Estimates for ideal, clean interfaces

[estimated r2SCAN+rVV10] orthorhombic SiSe₂(110)/orthorhombic Rb₂PtS₂(011) interface: separation work = 0.26 J/m2
[estimated r2SCAN+rVV10] body-centered cubic Li(110)/orthorhombic BiInO₃(100) interface (remark: this method failed a lab check: work of separation): separation work = 2.41 J/m2
[estimated r2SCAN+rVV10] cubic Bi₄Si₃O₁₂(110)/monoclinic ScTaO₄(110) interface: separation work = 1.28 J/m2
[estimated r2SCAN+rVV10] Pm-3m Sc3InN(100) on Pm-3m Ni3Si(100): separation work = 3.88 J/m2
[estimated r2SCAN+rVV10] tetragonal Ni₃P(100)/cubic NaBr(110) interface (remark: this method failed a lab check: work of separation): separation work = 0.64 J/m2
[estimated r2SCAN+rVV10] cubic pyrochlore Ca₂Ta₂O₇(110)/rhombohedral RbSmO₂(101̄4) interface: separation work = 0.91 J/m2
[estimated r2SCAN+rVV10] hexagonal WC(101̄0)/B1 ThSe(100) interface: separation work = 3.42 J/m2
[estimated r2SCAN+rVV10] P21/c As2S3(010) on P-4m2 AlInAs2(112) [zincblende (110)]: separation work = 0.39 J/m2
[estimated r2SCAN+rVV10] cubic NbO(100)/orthorhombic CrB(010) interface: separation work = 6.37 J/m2
[estimated r2SCAN+rVV10] MgCu2-type NdPt₂(100)/cubic Ir₃Ge₇(100) interface: separation work = 2.82 J/m2
[estimated r2SCAN+rVV10] tetragonal WB(001)/FeB-type ZrGe(110) interface: separation work = 2.81 J/m2
[estimated r2SCAN+rVV10] cubic LaSn₃(100)/cubic FeNi₃(100) interface: separation work = 3.42 J/m2
[estimated r2SCAN+rVV10] tetragonal FePt(001)/face-centered cubic Pd(111) interface: separation work = 4.48 J/m2
[estimated r2SCAN+rVV10] trigonal TiS₂(0001)/orthorhombic AlO₂H(100) interface: separation work = 0.29 J/m2
[estimated r2SCAN+rVV10] α-Co₂Si(001)/rhombohedral Fe₂O₃(101̄1) interface (remark: this method failed a lab check: work of separation): separation work = 2.28 J/m2
[estimated r2SCAN+rVV10] cubic NaF(100)/C-type Lu₂Si₂O₇(010) interface: separation work = 0.98 J/m2
[estimated r2SCAN+rVV10] hexagonal Ta₅N₆(0001)/cubic TmAu(110) interface: separation work = 2.51 J/m2
[estimated r2SCAN+rVV10] MAX-phase V₂GaC(0001)/tetragonal TaP(103) interface: separation work = 4.28 J/m2
[estimated r2SCAN+rVV10] cubic AuZn(100)/rhombohedral Bi₃Se₄(0001) interface: separation work = 1.34 J/m2
[estimated r2SCAN+rVV10] P21/m TaS3(10-1) on Pnma HfSi(001): separation work = 0.91 J/m2
[estimated r2SCAN+rVV10] Fm-3m Cu(111) on P42/mnm MoO2(100): separation work = 1 J/m2
[estimated r2SCAN+rVV10] Cmcm TaB(010) on F-43m GaAs(110) (remark: this method failed a lab check: work of separation): separation work = 3.1 J/m2
[estimated r2SCAN+rVV10] R-3m Y2C(10-14) on P63/mcm Zr5Al3C(10-10): separation work = 2.1 J/m2
[estimated r2SCAN+rVV10] Fm-3m Ni(111) on Fd-3m C(111) (remark: this method failed a lab check: work of separation): separation work = 5.24 J/m2